Please note that all values here are machine-learned estimates of the indicated method's results, not actual calculations or measurements. Some random noise has been added.

Q: What is the surrogate r2SCAN meta-GGA interfacial work of separation (both surfaces relaxed, impurity retained by the one that binds it more strongly) for Nb(110) on LaScO3(010) with 4.6e14 atoms/cm² of fluorine between them (remark: not checked against measurements)? A: 2.0 J/m2.
If you need the pairing energy (energy cost of separating the pair) for neutral defects for the Pt_Ge–Ta_i complex in zinc-blende Si0.5Ge0.5 (F-43m, alloy with ordered site occupancy), surrogate HSE06 hybrid DFT gives 2.1 eV.
Result for the selenium-on-Ge substitution at the interface of Hf3Ge2 on Ge(110) (remark: an idealized interface), surrogate r2SCAN meta-GGA level, segregation energy (dopant energy at the best interface site minus that inside the semiconductor): about -2.73 eV.
The surrogate HSE06 hybrid DFT result for the binding energy (positive if they attract) (between neutral defects) of Sc on Si's site next to interstitial C in diamond cubic Si (Fd-3m) is 2.7 eV.
As for interstitial Cr next to interstitial Fe in InGaZnO4 (P2/m, an ordered alloy), the binding energy Eb (neutral defects, positive if bound) with surrogate HSE06 hybrid DFT comes out at 1.24 eV.
We consider the N–C complex (N_Si–Cᵢ) in zincblende SiGe (an ordered alloy), for which the surrogate HSE06 hybrid DFT binding energy (positive if they attract) (between neutral defects) is 2.6 eV.
In the case of Ag(111) on ReB2(11-20) with 4.0 atoms/nm² of fluorine between them (remark: not checked against measurements), the relaxed work of separation (cost per unit area of detaching the film, with the impurity on the more favourable face) from surrogate r2SCAN meta-GGA is about 1.05 J/m2.
With surrogate HSE06 hybrid DFT, the complex binding energy (> 0 is attractive) for neutral pair from neutral constituents for a nearest-neighbor Si_{Ti}–Au_{Ti} pair in anatase TiO2 (I4_1/amd, #141) is about 0.3 eV.
